Compound  Symmetry  Functional  Reflectivity at 650 nm [%]
Hf3Si4Sn4Pd3C2  R-3m  ML-r2SCAN  56.1
Li3GaC3  P-3m1  ML-r2SCAN  48.2
MgAu4N5  P-62c  ML-r2SCAN  28.0
Pt2Zn5  R-3m  ML-r2SCAN  72.4
Sc4NiAsSe2  P2/m  ML-r2SCAN  31.9
Ti6Mn2Mo  P-3m1  ML-r2SCAN  55.4
TmCo3B2  P6/mmm  ML-r2SCAN  56.3
BaSr2SiH  P4/mmm  ML-r2SCAN+rVV10  36.4
BiRu2O4  I41/a  ML-r2SCAN  26.8
La2PdCu3In4  P-4m2  ML-r2SCAN  61.1
Y4Ru3Ag  R-3m  ML-r2SCAN  56.0
La16Zn8Ag21Hg3  P4/mmm  ML-r2SCAN  63.8